# Properties predicted by machine learning for materials that may not exist

crystal & method & remark & electron barrier [eV] \\
\hline
Ta2N(10-10)/BaSnO3(110) & ML-r2SCAN+rVV10 with HSE06 band edges & this method failed a lab check & -0.67 \\
Au(100)/CuBS2(101) & ML-r2SCAN+rVV10 with HSE06 band edges & this method failed a lab check & 1.77 \\
Ru(10-10)/KErS2(0001), coincidence cell 4 & ML-r2SCAN+rVV10 with HSE06 band edges & this method failed a lab check; 4f levels left out & 2.95 \\
CoAl(111)/Ba2ZnN2(110), coincidence cell 4 & ML-r2SCAN+rVV10 with HSE06 band edges & this method failed a lab check & 0.00 \\
LuS(100)/KSmS2(10-14) & ML-r2SCAN+rVV10 with HSE06 band edges & this method failed a lab check; 4f levels left out & 0.13 \\
AuSn(10-10)/KTaO3(100) & ML-r2SCAN+rVV10 with HSE06 band edges & this method failed a lab check & 0.05 \\
CrB4(101)/CaSO4(010) & ML-r2SCAN+rVV10 with HSE06 band edges & this method failed a lab check & 3.96 \\
Pm-3m BaMoO3(100) on Fm-3m ThO2(111) & ML-r2SCAN+rVV10 with HSE06 band edges & this method failed a lab check & 2.10 \\
Fm-3m Pt(110) on P63/mmc BN(0001), fit 2 & ML-r2SCAN+rVV10 with HSE06 band edges & this method failed a lab check & 2.91 \\
HfSi(001)/TiO2(101) [P42/mnm] & ML-r2SCAN+rVV10 with HSE06 band edges & this method failed a lab check & 0.46 \\
ThN(111)/MgWO4(010) & ML-r2SCAN+rVV10 with HSE06 band edges & this method failed a lab check & 0.42 \\
Ni2B(110)/hexagonal MoTe2(0001) & ML-r2SCAN+rVV10 with HSE06 band edges & this method failed a lab check & 0.41 \\
P6/mmm YSi2(10-11) on P42/nmc HfO2(001) & ML-r2SCAN+rVV10 with HSE06 band edges & this method failed a lab check & 1.46 \\
Ti(0001)/Ta2O5(100) & ML-r2SCAN+rVV10 with HSE06 band edges & this method failed a lab check & 0.46 \\
SiTe2(0001)/cubic GeTe(100) & ML-r2SCAN+rVV10 with HSE06 band edges & this method failed a lab check & 0.55 \\
Pm-3m YAg(111) on F-43m TmNiSb(110) & ML-r2SCAN+rVV10 with HSE06 band edges & this method failed a lab check; 4f levels left out & 0.29 \\
Cu3Sn(100)/KInTe2(211) & ML-r2SCAN+rVV10 with HSE06 band edges & this method failed a lab check & 0.42 \\
WSi2(101)/InBr(111), coincidence cell 3 & ML-r2SCAN+rVV10 with HSE06 band edges & this method failed a lab check & 0.85 \\
PdSi(111)/ZnSnSb2(100) & ML-r2SCAN+rVV10 with HSE06 band edges & this method failed a lab check & 0.36 \\
TiN(100)/CaZrO3(100) & ML-r2SCAN+rVV10 with HSE06 band edges & this method failed a lab check & 1.07 \\
Hf5Ge3(10-10)/BaO(100) & ML-r2SCAN+rVV10 with HSE06 band edges & this method failed a lab check & -0.08 \\
Mo5Si3(110)/Ca3PN(110) & ML-r2SCAN+rVV10 with HSE06 band edges & this method failed a lab check & 1.00 \\
Pnma Ni2Ge(100) on P4/nmm HgHCl(001) & ML-r2SCAN+rVV10 with HSE06 band edges & this method failed a lab check & 0.49 \\
TaP(103)/Cs2SnCl6(100) & ML-r2SCAN+rVV10 with HSE06 band edges & this method failed a lab check & 1.44 \\